According to ML-r2SCAN+rVV10, the Ir(100)–monolayer SnSe<sub>2</sub> interface has a W<sub>ad</sub> (unrelaxed) of 4.84 J/m^2. According to ML-r2SCAN+rVV10, the AuIn<sub>2</sub>(111)–monolayer antimonene interface has a W<sub>ad</sub> (unrelaxed) of 0.55 J/m^2. According to ML-r2SCAN+rVV10, the NbC(100)–monolayer ZrS<sub>2</sub> interface has a W<sub>ad</sub> (unrelaxed) of 1.06 J/m^2. At the ML-r2SCAN+rVV10 level, the ZrN(100)–monolayer PbI<sub>2</sub> interface shows a W<sub>ad</sub> (unrelaxed) of 1.53 J/m^2. At the ML-r2SCAN+rVV10 level, the Pt(100)–monolayer phosphorene interface shows a W<sub>ad</sub> (unrelaxed) of 3.55 J/m^2. At the ML-r2SCAN+rVV10 level, the Sc(10-10)–monolayer TiS<sub>3</sub> interface shows a W<sub>ad</sub> (unrelaxed) of 6.64 J/m^2. According to ML-r2SCAN+rVV10, the Cd(10-10)–monolayer phosphorene interface has a W<sub>ad</sub> (unrelaxed) of 0.51 J/m^2. At the ML-r2SCAN+rVV10 level, the Ta<sub>2</sub>Se–monolayer SnS interface shows a W<sub>ad</sub> (unrelaxed) of 0.34 J/m^2. At the ML-r2SCAN+rVV10 level, the ZrSiSe–monolayer MoS<sub>2</sub> interface shows a W<sub>ad</sub> (unrelaxed) of 0.29 J/m^2. At the ML-r2SCAN+rVV10 level, monolayer InSe on W(111) shows a W<sub>ad</sub> (unrelaxed) of 4.38 J/m^2. At the ML-r2SCAN+rVV10 level, the Re(0001)–monolayer SnS interface shows a W<sub>ad</sub> (unrelaxed) of 2.66 J/m^2. According to ML-r2SCAN+rVV10, monolayer ZrNCl on Rh(111) has a W<sub>ad</sub> (unrelaxed) of 0.45 J/m^2. According to ML-r2SCAN+rVV10, the Mo(111)–monolayer HfSe<sub>2</sub> interface has a W<sub>ad</sub> (unrelaxed) of 1.67 J/m^2. At the ML-r2SCAN+rVV10 level, the Pt(111)–monolayer PbI<sub>2</sub> interface shows a W<sub>ad</sub> (unrelaxed) of 0.57 J/m^2. At the ML-r2SCAN+rVV10 level, the Zn(10-10)–monolayer PbI<sub>2</sub> interface shows a W<sub>ad</sub> (unrelaxed) of 0.25 J/m^2. According to ML-r2SCAN+rVV10, monolayer SnSe on W(111) has a W<sub>ad</sub> (unrelaxed) of 4.11 J/m^2. According to ML-r2SCAN+rVV10, the Fe(110)–monolayer HfS<sub>2</sub> interface has a W<sub>ad</sub> (unrelaxed) of 1.65 J/m^2. At the ML-r2SCAN+rVV10 level, the Pt(100)–monolayer ZrNCl interface shows a W<sub>ad</sub> (unrelaxed) of 0.44 J/m^2. According to ML-r2SCAN+rVV10, the 1T-TaS<sub>2</sub>–monolayer WSi<sub>2</sub>N<sub>4</sub> interface has a W<sub>ad</sub> (unrelaxed) of 0.32 J/m^2. At the ML-r2SCAN+rVV10 level, the Td-WTe<sub>2</sub>–monolayer ZrSe<sub>2</sub> interface shows a W<sub>ad</sub> (unrelaxed) of 0.27 J/m^2. According to ML-r2SCAN+rVV10, monolayer WSe2 on Ag(111) has a W<sub>ad</sub> (unrelaxed) of 0.64 J/m^2. At the ML-r2SCAN+rVV10 level, the TiN(110)–monolayer MoSSe (Se side down) interface shows a W<sub>ad</sub> (unrelaxed) of 1.11 J/m^2. According to ML-r2SCAN+rVV10, the Ru(10-10)–monolayer antimonene interface has a W<sub>ad</sub> (unrelaxed) of 3.65 J/m^2. At the ML-r2SCAN+rVV10 level, the Sn(100)–monolayer HfS<sub>2</sub> interface shows a W<sub>ad</sub> (unrelaxed) of 0.40 J/m^2.